Estimates for ideal, clean interfaces

ML-estimated r2SCAN+rVV10 gives VB(001) (Cmcm) grown on Pd(111) (Fm-3m) a work of separation per unit area of 4.91 J m⁻².

ML-estimated r2SCAN+rVV10 gives Ti(10-10) (P6₃/mmc) grown on Ba₂MgWO₆(100) (Fm-3m) (remark: this method failed a lab check: work of separation) a work of separation per unit area of 3.41 J m⁻².

ML-estimated r2SCAN+rVV10 gives FePt(001) (P4/mmm) grown on Ca(110) (Fm-3m) a work of separation per unit area of 2.98 J m⁻².

ML-estimated r2SCAN+rVV10 gives Nb₅Se₄(100) (I4/m) grown on BaPbO₃(001) (Imma) (remark: this method failed a lab check: work of separation) a work of separation per unit area of 2.14 J m⁻².

ML-estimated r2SCAN+rVV10 predicts that Ag₂O(110) (Pn-3m) grown on ZrSe₃(001) (P2₁/m) has a work of separation per unit area of 0.77 J m⁻².

ML-estimated r2SCAN+rVV10 predicts that VNi₃(101) (I4/mmm) grown on MoSe₂(0001) (P6₃/mmc) (remark: this method failed a lab check: work of separation) has a work of separation per unit area of 1.69 J m⁻².

ML-estimated r2SCAN+rVV10 predicts that InSe(0001) (P-6m2) grown on Ba₂PbO₄(112) (I4/mmm) has a work of separation per unit area of 0.26 J m⁻².

ML-estimated r2SCAN+rVV10 gives ZrSi₂(010) (Cmcm) grown on ScNiSb(110) (F-43m) (remark: this method failed a lab check: work of separation) a work of separation per unit area of 2.43 J m⁻².